Estimates, from a fitted model

For each compound: ML-estimated static dielectric constant; ML-estimated band gap [eV]; ML-estimated volume per atom [Å³]; ML-estimated bulk modulus B [GPa]
Gd2MnZnO6, 20.5 2.3 11.34 180
MoO2F2, 8.4 3.9 14.12 22
BiGa2O4, 13.9 2.8 13.14 100
SmZrClO3, 15.1 4.8 15.78 110
SmYO3 (Pnma), 22.3 5.5 14.36 150
Gd(BS2)3 (C2/c), 11.2 2.8 18.14 58
Al0.97In0.03N, 9.3 5.7 10.58 210
Ba4Er4Sb3Cl3O13, 12.5 3.5 18.86 55
Ba3CeTa3O12, 34.3 3.6 14.71 110
Ta2MnNi3O9, 16.4 2.8 10.70 180
Cs0.6Rb0.4Cl (No. 221), 6.5 8.1 35.1 18
Ba2MgTeS6, 11.6 2.3 25.9 40
TbAsS3, 17.8 1.9 22.0 52
HfMgNb2O8, 21.9 4.4 11.42 180
Sr3CrI2O9, 12.4 2.3 15.09 75
GeLa2O9Ti2, 31.8 3.6 12.57 140
Sr2PrNbO6, 32.6 3.8 14.69 130
Li3FeAs2O8 (C2/c), 9.6 2.5 11.05 78
Y4ZrAs2O13, 13.4 5.1 12.85 150
RhBr3 (rhodium(III) bromide) (No. 12), 6.4 1.5 25.6 23
GdTaRuO6, 24.7 1.3 12.38 160
Ca0.87Sr0.13MnO3, 38.2 1.4 10.54 180
SmCd9P7, 21.9 0.9 22.7 67
K2TcCl6O18, 5.7 3.2 15.70 14
BrCl, 4.03 2.5 30.6 7.5
CaIF, 8.3 6.2 25.0 24
Ba2Mg0.91Zn0.09MoO6, 20.4 2.7 13.21 130
Ba3B10I2O17, 7.4 4.9 13.92 48
ScEuMoO6 (No. 62), 19.0 3.2 12.78 130
LaV0.55Nb0.45O4, 15.5 3.4 14.05 110
K2Ni2AlH9, 7.9 3.0 11.74 25
Eu3Mo3AuO15, 12.2 3.1 14.28 100